{"formula": "Al₆Ga₄Sb₄As₆S₂₅", "sg": "No. 46", "xc": "ML-r2SCAN+rVV10", "shear modulus [GPa]": 19.9}
{"formula": "Mg₄Cu₂In₅", "sg": "No. 10", "xc": "ML-r2SCAN+rVV10", "shear modulus [GPa]": 23.5}
{"formula": "Ba₆CdInCo₄", "sg": "No. 160", "xc": "ML-r2SCAN", "shear modulus [GPa]": 6.4}
{"formula": "Sr₂GaGe", "sg": "No. 11", "xc": "ML-r2SCAN", "shear modulus [GPa]": 28.5}
{"formula": "Ba₃Cu₂Ge₄", "sg": "No. 107", "xc": "ML-r2SCAN", "shear modulus [GPa]": 27.8}
{"formula": "Ru₃Cd", "sg": "No. 164", "xc": "ML-r2SCAN", "shear modulus [GPa]": 85}
{"formula": "CsLiCu₂Se₃", "sg": "No. 131", "xc": "ML-r2SCAN", "shear modulus [GPa]": 14.3}
{"formula": "ErSc2Ni9Ge2B2", "sg": "Imm2", "xc": "ML-r2SCAN", "shear modulus [GPa]": 77}
{"formula": "Li₃MnGa₈Cu₂", "sg": "No. 12", "xc": "ML-r2SCAN", "shear modulus [GPa]": 39.7}
{"formula": "LuYBiS", "sg": "R3m", "xc": "ML-r2SCAN+rVV10", "shear modulus [GPa]": 44.8}
{"formula": "BaSr3F8", "sg": "Pm-3m", "xc": "ML-r2SCAN", "shear modulus [GPa]": 32.3}
{"formula": "Ca6Ga2Fe18Ir3", "sg": "C2/m", "xc": "ML-r2SCAN", "shear modulus [GPa]": 44.0}
{"formula": "CaTi₂O₄", "sg": "No. 15", "xc": "ML-r2SCAN+U", "shear modulus [GPa]": 58}
{"formula": "Na7Sr15Cd3B4Se14N15", "sg": "Amm2", "xc": "ML-r2SCAN", "shear modulus [GPa]": 24.1}
{"formula": "Y₃Ag₄Mg₄", "sg": "No. 71", "xc": "ML-r2SCAN", "shear modulus [GPa]": 19.3}
{"formula": "CaTi₂GaC₂", "sg": "No. 12", "xc": "ML-r2SCAN+rVV10", "shear modulus [GPa]": 67}
{"formula": "Si₃P₄", "sg": "No. 166", "xc": "ML-r2SCAN+D4", "shear modulus [GPa]": 40.2}
{"formula": "K₂MnPt₉Si₅", "sg": "No. 5", "xc": "ML-r2SCAN", "shear modulus [GPa]": 34.2}
{"formula": "NaMg₂RhH₈", "sg": "No. 164", "xc": "ML-r2SCAN", "shear modulus [GPa]": 27.2}
{"formula": "Zr₁₁CaO₂₄", "sg": "No. 25", "xc": "ML-r2SCAN+U", "shear modulus [GPa]": 69}
{"formula": "Rb₄Hg₂O", "sg": "No. 41", "xc": "ML-r2SCAN", "shear modulus [GPa]": 4.86}
{"formula": "Tb₂CoGa₈", "sg": "No. 8", "xc": "ML-r2SCAN", "shear modulus [GPa]": 48.0}
{"formula": "Hf₃TiC₂N₂", "sg": "No. 166", "xc": "ML-r2SCAN", "shear modulus [GPa]": 196}
{"formula": "Y₂SnTe₄", "sg": "No. 10", "xc": "ML-r2SCAN+rVV10", "shear modulus [GPa]": 22.1}
{"formula": "U2GeS", "sg": "R3m", "xc": "ML-r2SCAN", "shear modulus [GPa]": 45.3}
{"formula": "Ni₅Ge₃", "sg": "No. 8", "xc": "ML-r2SCAN", "shear modulus [GPa]": 59}
{"formula": "InPdAuAl", "sg": "F-43m", "xc": "ML-r2SCAN", "shear modulus [GPa]": 21.5}
{"formula": "Sc₂ZnInCuAg", "sg": "No. 190", "xc": "ML-r2SCAN", "shear modulus [GPa]": 43.9}
{"formula": "Pb8Ti15TcO39N", "sg": "Pm", "xc": "ML-r2SCAN", "shear modulus [GPa]": 41.9}
{"formula": "Na2Nb3VBr4Cl7", "sg": "P21/c", "xc": "ML-r2SCAN", "shear modulus [GPa]": 11.4}
{"formula": "SrMgO2", "sg": "P3121", "xc": "ML-r2SCAN", "shear modulus [GPa]": 42.3}
{"formula": "GdCoH₆", "sg": "No. 147", "xc": "ML-r2SCAN", "shear modulus [GPa]": 49}